# Predictions of a model fitted to DFT for materials that may not exist (not simulated directly)

interface between IrGe and O-terminated diamond(100) | ML-r2SCAN | energy per unit interface area: -0.84 J m⁻²
Cu2Sb on CdZnTe2(110) | ML-r2SCAN | energy per unit interface area: 0.56 J m⁻²
ScGe on InGaAs2(001) | ML-r2SCAN | energy per unit interface area: -0.30 J m⁻²
interface between IrSn and InAs(110) | ML-r2SCAN | energy per unit interface area: 0.70 J m⁻²
interface between MnCoSi and InP(110) | ML-r2SCAN | energy per unit interface area: 2.29 J m⁻²
Ta5B6 on AlGaN2(000-1) | ML-r2SCAN | energy per unit interface area: 1.49 J m⁻²
interface between Ti3Au and Cd2SeTe(110) | ML-r2SCAN | energy per unit interface area: 0.35 J m⁻²
interface between CoGa and AlGaN2(0001) | ML-r2SCAN | energy per unit interface area: 1.42 J m⁻²
interface between Au5Sn and AlGaSb2(001) | ML-r2SCAN | energy per unit interface area: 0.07 J m⁻²
interface between Gd3Si5 and H-terminated diamond(110) | ML-r2SCAN | energy per unit interface area: 0.38 J m⁻²
interface between ZrB12 and Ga2AsP(110) | ML-r2SCAN | energy per unit interface area: 1.54 J m⁻²
interface between Ni and InGaP2(001) | ML-r2SCAN | energy per unit interface area: -0.17 J m⁻²
interface between PtGe and CdTe(110) | ML-r2SCAN | energy per unit interface area: 0.79 J m⁻²
interface between MgAg and AlGaAs2(001) | ML-r2SCAN | energy per unit interface area: 0.46 J m⁻²
AuAl2 on Si(001), with segregated Mo | ML-r2SCAN | energy per unit interface area: 1.05 J m⁻²
interface between V2C and ZnO(0001) | ML-r2SCAN | energy per unit interface area: -1.43 J m⁻²
interface between TiAl2 and AlAs(001) | ML-r2SCAN | energy per unit interface area: 1.06 J m⁻²
interface between MnAs and SiGe(100) | ML-r2SCAN | energy per unit interface area: 2.05 J m⁻²
interface between Sn and AlGaAs2(110) | ML-r2SCAN | energy per unit interface area: 0.53 J m⁻²
interface between Ti3Pd5 and GaN(000-1) | ML-r2SCAN | energy per unit interface area: 0.83 J m⁻²
interface between Hf5Si3 and Si(110), with Ti segregated at the interface | ML-r2SCAN | energy per unit interface area: 0.54 J m⁻²
interface between ScPt3 and N-terminated diamond(110) | ML-r2SCAN | energy per unit interface area: 5.07 J m⁻²
interface between Y5Sn3 and α-Ga2O3(0001) | ML-r2SCAN | energy per unit interface area: -4.77 J m⁻²
interface between FeB4 and c-BN(001) | ML-r2SCAN | energy per unit interface area: 4.08 J m⁻²
interface between Hf3Ge2 and AlP(001) | ML-r2SCAN | energy per unit interface area: 0.71 J m⁻²
interface between YRh5 and c-BN(001) | ML-r2SCAN | energy per unit interface area: 2.95 J m⁻²
interface between ScNiGa2 and c-BN(001) | ML-r2SCAN | energy per unit interface area: 3.31 J m⁻²
interface between Ta2Ni and AlGaAs2(110) | ML-r2SCAN | energy per unit interface area: 0.96 J m⁻²
interface between Ti and InP(110) | ML-r2SCAN | energy per unit interface area: -1.95 J m⁻²
interface between Be5Au and SiGe(100) | ML-r2SCAN | energy per unit interface area: 1.07 J m⁻²
interface between HfSi and Ga2AsSb(110) | ML-r2SCAN | energy per unit interface area: 1.04 J m⁻²
interface between NiP3 and GaN(0001) | ML-r2SCAN | energy per unit interface area: 1.58 J m⁻²